Approximate values: calculated results with some random noise added.

As for the junction between Na$_{0.5}$Ag$_{0.5}$NbO$_3$ and NaTaO$_3$ (substrate: SrTiO$_3$(001)), the hole barrier from the first layer into the second with approximate dielectric-dependent hybrid + spin-orbit coupling comes out at 0.9 eV.
This section concerns the junction between AlSb and Al$_{0.625}$Ga$_{0.375}$As$_{0.0625}$Sb$_{0.9375}$ (substrate: AlSb(001)), whose hole barrier from the first layer into the second in approximate HSE06 + spin-orbit coupling is -0.1 eV.
Modelling the junction between InAsSb (Sb fraction 0.3125) and AlGaSb (Al fraction 0.5625) (substrate: InAs$_{0.6875}$Sb$_{0.3125}$(001)) (remark: a layer has next to no gap) with approximate HSE06 + spin-orbit coupling, one finds that the hole barrier from the first layer into the second is -0.16 eV.
In the case of the junction between La$_{0.5}$Bi$_{0.5}$AlO$_3$ and LaAl$_{0.75}$Lu$_{0.25}$O$_3$ (substrate: LaAl$_{0.75}$Lu$_{0.25}$O$_3$(001)), the hole barrier from the first layer into the second from approximate dielectric-dependent hybrid + spin-orbit coupling is 0.05 eV.
We report the approximate dielectric-dependent hybrid + spin-orbit coupling hole barrier from the first layer into the second for the junction between β-AlIn$_{0.25}$Ga$_{0.75}$O$_3$ and β-(Al$_{0.375}$Ga$_{0.625}$)$_2$O$_3$ (substrate: β-Ga$_2$O$_3$(010)) (remark: this method failed a lab check: barrier for holes) as about -0.16 eV.
The short answer is that the approximate HSE06 + spin-orbit coupling hole barrier from the first layer into the second for the junction between InGaAs (In fraction 0.875) and InAsP (P fraction 0.625) (substrate: AlAs$_{0.4375}$Sb$_{0.5625}$(001)) is about 0.30 eV.
